# Approximate values from a learned model for possibly hypothetical materials

ML-r²SCAN predicts that Mo on ZnS(001) has an interfacial energy γ of 1.40 J m-2.
ML-r²SCAN with HSE06 band edges gives an As_S center in Li4P2S6 (lithium hexathiohypodiphosphate) in P-3m1, trigonal (Δμ at the growth limit of lowest defect ΔH_f) (remark: further charges may be stable) a midgap formation energy of 1.59 eV.
ML-r²SCAN predicts that Y3GaO6 in R-3, rhombohedral has a low-frequency dielectric constant of 12.9.
ML-HSE06 + spin-orbit coupling predicts that the In0.9375Ga0.0625As0.4375P0.5625/Al0.8125Ga0.1875As0.6875Sb0.3125 interface, pseudomorphic on InP(110) (remark: this method failed a lab check) has a conduction-band offset (Al0.8125Ga0.1875As0.6875Sb0.3125 minus In0.9375Ga0.0625As0.4375P0.5625) of 0.80 eV.
ML-r²SCAN+rVV10 gives LaTe(100) on top of BiOF(001) (remark: this method failed a lab check) a work of separation of 0.87 J m-2.
ML-HSE06 predicts that an O_i center in AgGaO2 (silver gallium oxide) in R-3m, rhombohedral (remark: further charges may be stable) has a (0/+) thermodynamic transition level above the valence band edge of 0.59 eV.
ML-r²SCAN+rVV10 gives P63/mmc SrAgP(10-10) on P-31m Ta2N(10-10), fit 4 (remark: this method failed a lab check) a work of separation of 2.04 J m-2.
ML-r²SCAN predicts that NpCuSi(210) in Pnma, orthorhombic has a work function φ of 3.51 eV.
ML-r²SCAN+rVV10 predicts that the B-terminated ReB2(0001)/Y(0001) interface (remark: this method failed a lab check) has a work of separation of 4.02 J m-2.
ML-r²SCAN+rVV10 predicts that R-3c Al2O3(01-12) on P4mm BaTiO3(100) (remark: this method failed a lab check) has a work of separation of 2.26 J m-2.
ML-r²SCAN+rVV10 with HSE06 band edges gives a Br_Se center in AgInP2Se6 in P-31c, trigonal (Δμ at the growth limit of lowest defect ΔH_f) (remark: further charges may be stable) a midgap formation energy of 1.10 eV.
ML-r²SCAN+rVV10 with HSE06 band edges gives the Ti-terminated PbTiO3(100)/W(110) interface an n-type Schottky barrier height of 0.41 eV.